Neural-network predictions for materials that may not exist (not simulated directly)

ML-DFT-HSE06 run on Li3NdTe3 [R-3] (remark: 4f levels left out) finished: predicted Eg = 2.45 eV
ML-DFT-HSE06 run on La3Ge6N11 [P4bm] finished: predicted Eg = 4.08 eV